Surrogate-model predictions

compound  space group  case  functional  remark  result
baddeleyite-type HfO2  -  Ag-W pair (Ag_Hf–W_Hf)  surrogate HSE06  -  binding energy (positive if they attract) (Ag_Hf(-2) + W_Hf(+2) → Ag_Hf–W_Hf(0)) 1.28 eV
Al2O3  C2/m  N migration by the interstitial mechanism, θ-phase, charge +3  ML-HSE06  -  migration barrier 1.29 eV
alpha-quartz SiO2  -  Be-P pair (Be_Si–P_Si)  surrogate HSE06  shallow levels aren't counted  transition level above valence band (0/-1) 2.08 eV
bixbyite In2O3  Ia-3, no. 206  Ge-Se pair (Ge_In–Se_O)  ML-predicted HSE06  shallow levels aren't counted  transition level above valence band (+7/+5) 0.24 eV
4H-SiC  P63mc  Mg on Si's site next to Sn on C's site  estimated HSE06  shallow levels aren't counted  transition level below conduction band (+1/0) 2.48 eV
LaAlO3  R-3c  B migration by the interstitial mechanism, rhombohedral, charge -1  ML-predicted HSE06  -  migration barrier 1.71 eV
MgO  -  As diffusing interstitially, 1+ charge state  estimated HSE06  -  migration barrier 1.09 eV
Si2N2O  Cmc2_1, no. 36  S-W pair (S_O–W_Si)  estimated HSE06  -  binding energy (positive if they attract) (S_O(0) + W_Si(0) → S_O–W_Si(0)) 0.83 eV
HfZrO4  Pc, no. 7  Ba-Lu pair (Ba_Hf–Lu_Hf), alloy with ordered site occupancy  ML-predicted HSE06  -  binding energy (positive if they attract) (Ba_Hf(0) + Lu_Hf(-1) → Ba_Hf–Lu_Hf(-1)) 0.17 eV
β-Si3N4  P63/m  Ca on Si's site next to interstitial Li  ML-estimated HSE06  shallow levels aren't counted  transition level above valence band (-1/-3) 5.77 eV
ZrO2  P2_1/c, no. 14  C diffusing interstitially, monoclinic, 2+ charge state  surrogate r2SCAN  -  migration barrier 1.36 eV
molybdenite (MoS2)  P6_3/mmc, no. 194  Ga-Nb pair (Ga_S–Nb_Mo)  ML-HSE06  -  binding energy (positive if they attract) (Ga_S(+1) + Nb_Mo(-1) → Ga_S–Nb_Mo(0)) 0.55 eV
hexagonal BN  -  F-Na pair (F_N–Na_i)  ML-HSE06  -  binding energy (positive if they attract) (F_N(+2) + Na_i(+1) → F_N–Na_i(+3)) -2.07 eV
TiO2  P4_2/mnm, no. 136  Ta diffusing interstitially, rutile, 5+ charge state  surrogate r2SCAN  -  migration barrier 1.38 eV
diamond cubic Si  Fd-3m  Sb on Si's site next to interstitial Cu  surrogate HSE06  -  binding energy (positive if they attract) (between neutral defects) 0.25 eV
hexagonal La2O3  P-3m1  P on O's site next to Y on La's site  ML-estimated HSE06  -  binding energy (positive if they attract) (P_O(+7) + Y_La(0) → P_O–Y_La(+7)) 0.64 eV
CuAu-type InGaAs2  -  Nb-Zr pair (Nb_In–Zr_In), alloy with ordered site occupancy  ML-predicted HSE06  -  binding energy (positive if they attract) (Nb_In(+2) + Zr_In(+1) → Nb_In–Zr_In(+3)) -0.5 eV
InGaZnO4  P2/m, no. 10  complex of Mn in an interstitial position and vanadium in an interstitial position, alloy with ordered site occupancy  ML-estimated HSE06  -  binding energy (positive if they attract) (Mn_i(+2) + vanadium_i(+3) → Mn_i–vanadium_i(+5)) -1.37 eV
GaAs  -  As-Cl pair (As_Ga–Cl_i)  ML-predicted HSE06  -  binding energy (positive if they attract) (As_Ga(+1) + Cl_i(0) → As_Ga–Cl_i(+1)) 1.08 eV
SiGe  F-43m  Zr migration by the interstitial mechanism, ordered zinc-blende, charge +2  estimated r2SCAN  -  migration barrier 1.95 eV
ZnO  -  vacancy-assisted diffusion of substitutional As on O sites, 1+ charge state  ML-estimated HSE06  -  migration barrier 1.95 eV
bixbyite Y2O3  -  Ag-Zr pair (Ag_Y–Zr_Y)  ML-predicted HSE06  shallow levels aren't counted  transition level above valence band (+2/+1) 0.31 eV
fluorite CaF2  -  As-Cl pair (As_F–Cl_i)  ML-estimated HSE06  shallow levels aren't counted  transition level above valence band (+3/+2) 2.72 eV
AlN  -  Ta-Zn pair (Ta_Al–Zn_Al)  ML-predicted HSE06  -  binding energy (positive if they attract) (Ta_Al(0) + Zn_Al(-1) → Ta_Al–Zn_Al(-1)) 0.15 eV